Estimates for ideal, clean interfaces

According to surrogate r²SCAN+rVV10, a TiN(100)/GaSb(110) stack (remark: this method failed a lab check: work of separation) has a work of separation (WoS) of 0.73 J m-2.

At the surrogate r²SCAN+rVV10 level, a CoGa(110)/Ir₃Si(110) stack shows a work of separation (WoS) of 4.29 J m-2.

At the surrogate r²SCAN+rVV10 level, F-43m ZnSe(110) on R-3m RbDyS2(0001) shows a work of separation (WoS) of 0.18 J m-2.

At the surrogate r²SCAN+rVV10 level, a FeNi(100)/cubic CdS(100) stack (remark: this method failed a lab check: work of separation) shows a work of separation (WoS) of 2.01 J m-2.

According to surrogate r²SCAN+rVV10, a V₂AlC(0001)/AlSb(111)B stack (remark: this method failed a lab check: work of separation) has a work of separation (WoS) of 3.29 J m-2.

According to surrogate r²SCAN+rVV10, a LuIr₂(111)/PbI₂(0001) stack (remark: this method failed a lab check: work of separation) has a work of separation (WoS) of 0.97 J m-2.

At the surrogate r²SCAN+rVV10 level, an AuSn(101̄0)/FeP₂(101) stack (remark: this method failed a lab check: work of separation) shows a work of separation (WoS) of 1.6 J m-2.

According to surrogate r²SCAN+rVV10, a Ru₂Si(010)/ZrW₂(110) stack has a work of separation (WoS) of 5.44 J m-2.

At the surrogate r²SCAN+rVV10 level, a Ti₃B₄(001)/La₂O₂Te(101) stack (remark: this method failed a lab check: work of separation) shows a work of separation (WoS) of 0.91 J m-2.

According to surrogate r²SCAN+rVV10, a triclinic HfZrO₄(001) [baddeleyite (001)]/RbI(110) stack has a work of separation (WoS) of 0.38 J m-2.

At the surrogate r²SCAN+rVV10 level, Pm-3m ThTe(110) on P21/c SrNb2O6(010) (remark: this method failed a lab check: work of separation) shows a work of separation (WoS) of 1.63 J m-2.

At the surrogate r²SCAN+rVV10 level, an YPt₂(110)/V₆Si₅(011) stack shows a work of separation (WoS) of 3.58 J m-2.

At the surrogate r²SCAN+rVV10 level, a Gd₂BiO₂(001)/NiSi(001) stack shows a work of separation (WoS) of 2.52 J m-2.

According to surrogate r²SCAN+rVV10, a LiGa(110)/ZrS₃(001) stack (remark: this method failed a lab check: work of separation) has a work of separation (WoS) of 1 J m-2.

According to surrogate r²SCAN+rVV10, an Ir(111)/cubic GeTe(110) stack (remark: this method failed a lab check: work of separation) has a work of separation (WoS) of 2.5 J m-2.

According to surrogate r²SCAN+rVV10, a NdPt₂(110)/LaSn₃(110) stack has a work of separation (WoS) of 2.59 J m-2.